Surrogate-model predictions

Calculations on an AlGaN2(010) [wurtzite (10-10)]/TaBO4(110) junction with ML-r2SCAN+rVV10 yield an interfacial work of separation of 1.13 J m⁻².